formula & space group & theory & ω$_{p}$ [eV] \\
\hline
RhPd$_{6}$Hf$_{6}$ & No. 71 & ML-r²SCAN & 2.94 \\
Ba$_{14}$Sr$_{7}$In$_{14}$Ni$_{2}$Pt & No. 122 & ML-r²SCAN & 1.37 \\
Mg$_{4}$Ir$_{3}$Nb & No. 25 & ML-r²SCAN & 3.62 \\
LaCaSi$_{2}$ & No. 63 & ML-r²SCAN & 2.31 \\
Sr$_{2}$Pd$_{4}$GaBi$_{3}$ & No. 115 & ML-r²SCAN & 4.29 \\
UIrGa & P-62m & ML-r²SCAN & 1.53 \\
Mn$_{2}$PtSb$_{6}$ & No. 162 & ML-r²SCAN & 2.64 \\
LaYAu$_{2}$Ga$_{2}$ & No. 164 & ML-r²SCAN & 3.93 \\
Sr$_{12}$Zn$_{6}$Al & No. 204 & ML-r²SCAN & 1.79 \\
Hf$_{7}$Cu$_{2}$Te$_{2}$ & No. 194 & ML-r²SCAN & 2.80 \\
Y$_{6}$In$_{3}$C$_{8}$F$_{4}$ & No. 62 & ML-r²SCAN & 2.48 \\
Sr2RhSn8 & P4/mmm & ML-r²SCAN & 3.54 \\
Ba$_{2}$Sr$_{5}$Ga$_{12}$Au$_{13}$ & No. 123 & ML-r²SCAN & 4.20 \\
Co$_{8}$Al$_{7}$ & No. 29 & ML-r²SCAN & 2.17 \\
Sc$_{3}$IrAl$_{3}$Si$_{2}$ & No. 58 & ML-r²SCAN & 2.53 \\
Nb5CuB3 & P-1 & ML-r²SCAN & 2.99 \\